NbGa3 on ZnO(10-10); ML-r²SCAN with HSE06 band edges (remark: this method failed a lab check); n-SBH: -0.2 eV
ZnO (0001)–LaPd5 interface; ML-r²SCAN with HSE06 band edges (remark: this method failed a lab check); n-SBH: -0.6 eV
InAs (110)–NbPt2 interface; ML-r²SCAN with HSE06 band edges (remark: this method failed a lab check); n-SBH: -0.4 eV
ErAu2 on AlAs(001); ML-r²SCAN with HSE06 band edges (remark: this method failed a lab check; 4f levels left out); n-SBH: 0.6 eV
InGaAs2 (001)–NbPd3 interface; ML-r²SCAN with HSE06 band edges (remark: this method failed a lab check); n-SBH: 0.0 eV
O-terminated diamond (100)–YNi interface; ML-r²SCAN with HSE06 band edges (remark: this method failed a lab check); n-SBH: 4.0 eV
Ti2N on ZnO(0001); ML-r²SCAN with HSE06 band edges (remark: this method failed a lab check); n-SBH: -0.4 eV
PdIn on O-terminated diamond(110); ML-r²SCAN with HSE06 band edges (remark: this method failed a lab check); n-SBH: 3.7 eV